Estimated by a model fitted to DFT

ML-HSE06 run on bixbyite In2O3, La on the In site paired with interstitial Na finished: E_B (neutral) = 0.08 eV
ML-estimated HSE run on HfSiO4 (space group I41/amd), P on Si's site next to interstitial vanadium (V, which isn't a vacancy) finished: Eb (positive means attraction) for P_Si^{+1} + vanadium_i^{-1} ⇌ (P_Si-vanadium_i)^{0} = 1.66 eV
surrogate HSE06 run on alpha-BeO, K interstitial beside Ti at a Be site finished: binding energy (attraction positive) for Ti_Be(0) + K_i(+1) → Ti_Be–K_i(+1) = 0.39 eV
ML-estimated HSE06 run on monoclinic HfO2 (space group P21/c), Be on Hf's site next to K on Hf's site finished: binding energy (positive if they attract) (Be_Hf(-2) + K_Hf(-2) → Be_Hf–K_Hf(-4)) = 0.84 eV
surrogate HSE06 run on diamond cubic Si (space group Fd-3m), Ag on Si's site next to interstitial Si finished: complex binding energy with E_F at the conduction band's bottom = 2.77 eV
ML-HSE06 run on wurtzite GaN, one Be atom in an interstitial position paired with the Hf_Ga substitutional defect at nearest-neighbour distance finished: binding energy (positive if they attract) (Hf_Ga(+1) + Be_i(+2) + 2 e⁻ → Hf_Ga–Be_i(+1)) = -0.18 eV
ML-HSE06 run on 4H-SiC, Au on Si's site next to interstitial Na finished: pair binding energy at total charge 0 = 1.05 eV
ML-predicted HSE06 run on rutile SnO2 (space group P42/mnm), 1NN complex of a single Be interstitial with Si substituting for Sn finished: binding energy (positive if they attract) (Fermi level at the valence band's top) = 0.22 eV
surrogate HSE06 run on baddeleyite (ZrO2), Cl on O's site next to W on Zr's site finished: neutral binding energy = 0.87 eV
ML-estimated HSE06 run on HfZrO4 (space group Pc), single In atom replacing Zr and Ga at a site normally held by Hf on neighbouring sites, an ordered alloy finished: binding energy at E_F = the host's own trapped hole's level = 0.68 eV
estimated HSE06 run on β-Ga2O3, Mo in place of one Ga atom paired with a Ni atom occupying a Ga site finished: binding energy in the neutral charge state = 2.07 eV
estimated HSE06 run on zinc-blende GaAs (space group F-43m), nearest-neighbor pair of a Cr_i interstitial and Ca substituting for Ga finished: complex binding energy, Ca_Ga(-1) + Cr_i(+2) → Ca_Ga–Cr_i(+1) = 0.88 eV